A fitted model's guesses for materials that may not exist.

Crystal & Space group & Case & Functional & Remark & Result \\
\hline
Hg₂₄H₂₀S₆O₂ & P1̄ & - & ML-r2SCAN with spin–orbit coupling & - & valence-band spin splitting 0.00 meV \\
Ra₃MgSb₂O₉ & P6₃/mmc & Al substituting for Mg (AlMg) & ML-r2SCAN with HSE06 band edges & further charges may be stable & (1+/0) thermodynamic transition level below the conduction band edge 0.28 eV \\
Ca₄SbNTe & Cmcm & - & ML-r2SCAN+rVV10 & - & C11 105 GPa \\
Fd-3m Si(111) on Fm-3m PbSe(100) & - & - & ML-r2SCAN+rVV10 & - & interfacial dipole energy 0.70 eV \\